1. Fe₃Hf–a-SiO₂ interface: ML-r2SCAN meta-GGA (remark: a learned potential made the glass; this method failed a lab check) effective metal work function 3.9 eV
2. CrNiO₄ (101̄1) surface (space group R3̄): ML-r2SCAN meta-GGA IP 7.4 eV
3. Cs₂Te₃ (space group Cmc2₁), tantalum incorporated on the tellurium sublattice, in the growth environment that most promotes this defect: ML-r2SCAN+rVV10 with HSE06 band edges (remark: further charges may be stable) defect formation energy E^f for a mid-gap Fermi level 3.7 eV
4. GaAs/Al0.625Ga0.375As0.625P0.375 on InP(001): ML-HSE06 with spin–orbit coupling (remark: this method failed a lab check) valence-band edge of GaAs above that of Al₀.₆₂₅Ga₀.₃₇₅As₀.₆₂₅P₀.₃₇₅ 0.4 eV
5. Ag₂AsS₂ (space group Pc): ML-GW (G₀W₀@r2SCAN) predicted electronic band gap 1.5 eV
6. GaGeRh₂Sr (space group P4/nmm): ML-HSE06 hybrid DFT predicted electronic band gap 0.0 eV
7. BiF₇Pb (0 5 1) surface (space group P2₁), from the bulk band edges: ML-r2SCAN meta-GGA IP 9.0 eV
8. BeCsF₆Y (space group P2₁/m): ML-HSE06 hybrid DFT predicted electronic band gap 9.7 eV
9. GaTb₂Te (1 1 0) surface (space group Cmcm): ML-r2SCAN+D4 E_surf 0.8 J/m^2
10. Pt₃Ta₂V (space group Pmma): ML-HSE06 hybrid DFT predicted electronic band gap 0.0 eV
11. ScTa2TiMn2Rh2 (space group C2/c): ML-DFT (PBEsol) formation energy from the elements -0.4 eV/atom
12. GeMn₂O₆ (space group P3̄1m): ML-r2SCAN+rVV10 predicted electronic band gap 1.7 eV
13. GeLa₃NiS₇ (space group P3̄m1): ML-r2SCAN meta-GGA predicted electronic band gap 0.3 eV
14. AgS₂Sc (space group I4₁md): ML-r2SCANh ε_∞ 7.7
15. CoMnP₂Sr (1 0 1) surface (space group I4̄m2): ML-r2SCAN meta-GGA E_surf 1.0 J/m^2
16. CuO₂Rb (101̄0) surface (space group P6₃/mmc), from the bulk band edges: ML-HSE06 hybrid DFT IP 4.5 eV
17. Ag3ZnF8 (space group Cm), F vacancy: ML-DD-RSH-CAM (remark: further charges may be stable) (+/0) charge transition level above the VBM 2.5 eV
18. As₃Ba₂Ta (space group C2/c): ML-r2SCAN meta-GGA orientation-averaged linear expansion coefficient α(300 K) 13 10⁻⁶/K
19. Ga₂Hf₂Te (0 1 3) surface (space group Fdd2): ML-r2SCAN meta-GGA E_surf 1.1 J/m^2
20. Co₄Pa₂ScY₃ (1110) surface (space group I4̄m2): ML-RPBE *OOH adsorption energy ΔE from RPBE 1.6 eV
21. LuTa2C3 (space group C2/m), (20-3) surface: ML-r2SCAN meta-GGA work function 3.4 eV
22. AlGa₂Ir₃ (space group R3̄m): ML-r2SCAN, quasi-harmonic to first order α_V/3 at 300 K (r2SCAN) 9 10⁻⁶/K
23. Cu₂Pb₅Tl₃ (0 1 0) surface (space group Imm2): ML-RPBE adsorption energy of atomic hydrogen at the GGA-RPBE level 0.4 eV
24. Li₄O₅U (space group I4/m), hydrogen at an interstitial site: ML-r2SCAN with HSE06 band edges (remark: further charges may be stable) (+/0) charge transition level above the VBM 2.6 eV
25. Ag₂HgSSiTe₃ (space group Cm), 300 K: ML-r2SCAN+rVV10 isotopically pure κ_ph 0.4 W m-1 K-1
26. BeMg₂Te₃ (space group Cc): ML-r2SCAN, quasi-harmonic to first order α_V/3 at 300 K (r2SCAN) 7 10⁻⁶/K
27. non-crystalline Ga₃₈.₃P₁.₂O₆₀.₅: ML-r2SCAN with HSE06's shift (remark: a learned potential made the glass; this method failed a lab check) predicted optical gap E_opt from Tauc extrapolation 3.4 eV
28. CsScSe₃Zn (0 4 1) surface (space group Cmcm): ML-r2SCAN+rVV10 E_surf 0.5 J/m^2
29. amorphous SiO2-Al2O3-La2O3 (molar ratio 91.9:5.4:2.7): ML-HSE06 hybrid DFT (remark: a learned potential made the glass) predicted band gap including tail states 6.0 eV
30. AgTe₂Y (space group P4̄2₁m), magnesium incorporated on the yttrium sublattice: ML-DD-RSH-CAM (remark: further charges may be stable) (0/-) charge transition level above the VBM 0.0 eV
31. CoRuSc₆ (space group I4/mmm): ML-r2SCAN, quasi-harmonic to first order α_V/3 at 300 K (r2SCAN) 10 10⁻⁶/K
32. In(101) in contact with BaWO₄(001) (scheelite type): ML-r2SCAN+rVV10 with HSE06 band edges electron injection barrier 1.8 eV